triclinic CdCl2H8N8V12 [P-1, triclinic], neutral missing vanadium atom, V-rich chemical potentials | ML-r²SCAN+rVV10 | E_f 1.91 eV
NiTe2/1L GeS contact | ML-r²SCAN+rVV10 | unrelaxed W_sep 0.36 J/m^2
MgFe2O3(O2) [Cmcm], (010) surface | ML-RPBE | ΔE_N (RPBE) 2.07 eV
monoclinic CoO4PdSr2 [P2/m, monoclinic], neutral missing strontium atom, Sr-rich chemical potentials | ML-r²SCAN+U | E_f 6.58 eV